- LiRaPO4 in P31c: ML-r²SCAN me* 0.48 m_e
- junction between Ge and AlP, pseudomorphic on Ge(110): ML-HSE06 + SOC (remark: this method failed a lab check) conduction band step from the first layer to the second layer -0.27 eV